Estimated by a model fitted to DFT

According to estimated r2SCAN+rVV10, a Cmcm ScGe2(021)/P21/m TiS3(10-1) junction (remark: this method failed a lab check: work of separation) has a work of interfacial separation of 0.68 J/m^2.